Machine-learning estimates for possibly hypothetical materials.

compound & theory & remark & electron barrier [eV] \\
\hline
Zr2Ni(110) (I4/mcm)/HfO2(100) (Pca21) & ML-r²SCAN+rVV10 with HSE06 band edges & this method failed a lab check & 1.40 \\
Fm-3m Al(100) on Pnma LaGaO3(110) & ML-r²SCAN+rVV10 with HSE06 band edges & this method failed a lab check & 1.54 \\
NdHg(100) (Pm-3m)/TiO2(112) (I41/amd) & ML-r²SCAN+rVV10 with HSE06 band edges & this method failed a lab check; 4f levels left out & 0.08 \\
NbAu2(11-20) (P6/mmm)/NaNO3(11-20) (R-3c) & ML-r²SCAN+rVV10 with HSE06 band edges & this method failed a lab check & 1.37 \\
ThTe(110) (Pm-3m)/CuI(110) (F-43m) & ML-r²SCAN+rVV10 with HSE06 band edges & this method failed a lab check & 1.15 \\
TiW(100) (Fd-3m) [bcc (100)]/SiGe(110) (F-43m) & ML-r²SCAN+rVV10 with HSE06 band edges & this method failed a lab check & 0.78 \\
P63/mmc Ho(10-10) on P-3c1 Mg4Ta2O9(0001) & ML-r²SCAN+rVV10 with HSE06 band edges & this method failed a lab check; 4f levels left out & 0.82 \\
TiIr3(110) (Pm-3m)/BiFeO3(11-20) (R3c) & ML-r²SCAN+rVV10 with HSE06 band edges & this method failed a lab check & 1.43 \\
Pm-3m YMg(100) on P63/mmc SrIn2P2(0001) & ML-r²SCAN+rVV10 with HSE06 band edges & this method failed a lab check & 0.74 \\
P63/mmc Ti3SiC2(0001) on P63/mmc MoSe2(0001) & ML-r²SCAN+rVV10 with HSE06 band edges & this method failed a lab check & 0.57 \\
TiSi2(111) (Fddd)/BiOF(001) (P4/nmm) & ML-r²SCAN+rVV10 with HSE06 band edges & this method failed a lab check & 0.48 \\
PtAl(100) (P213)/YTaO4(001) (P2/c) & ML-r²SCAN+rVV10 with HSE06 band edges & this method failed a lab check & 1.14 \\
TaC(100) (Fm-3m)/MoO3(100) (Pnma) & ML-r²SCAN+rVV10 with HSE06 band edges & this method failed a lab check & 0.27 \\
LaS(100) (Fm-3m)/SrSe(100) (Fm-3m) & ML-r²SCAN+rVV10 with HSE06 band edges & this method failed a lab check & 0.18 \\
Bi(0001) (R-3m)/MgAl2Se4(0001) (R-3m) & ML-r²SCAN+rVV10 with HSE06 band edges & this method failed a lab check & 0.53 \\
YbPd(110) (Pm-3m)/PtAs2(110) (Pa-3) & ML-r²SCAN+rVV10 with HSE06 band edges & this method failed a lab check & 0.31 \\
CrO2(100) (P42/mnm)/CsPbCl3(100) (Pm-3m) & ML-r²SCAN+rVV10 with HSE06 band edges & this method failed a lab check & 2.01 \\
IrGe(001) (Pnma)/Ba2ZrO4(001) (I4/mmm) & ML-r²SCAN+rVV10 with HSE06 band edges & this method failed a lab check & 1.01 \\
CrB4(100) (Pnnm)/YNbO4(22-1) (C2/c) & ML-r²SCAN+rVV10 with HSE06 band edges & this method failed a lab check & 1.08 \\
I4/mmm TiH2(101) on Fd-3m C(100), fit 2 & ML-r²SCAN+rVV10 with HSE06 band edges & this method failed a lab check & 4.31 \\
AuZn(110) (Pm-3m)/CdO(100) (Fm-3m) & ML-r²SCAN+rVV10 with HSE06 band edges & this method failed a lab check & -0.89 \\
Pm-3m FeNi3(100) on P42/mnm TiO2(110) & ML-r²SCAN+rVV10 with HSE06 band edges & this method failed a lab check & 0.47 \\
P63/mmc AuSn(10-10) on C2/m Zn2V2O7(021) & ML-r²SCAN+rVV10 with HSE06 band edges & this method failed a lab check & 0.26 \\
InBi(001) (P4/nmm)/Sb2Se3(100) (Pnma) & ML-r²SCAN+rVV10 with HSE06 band edges & this method failed a lab check & 0.37 \\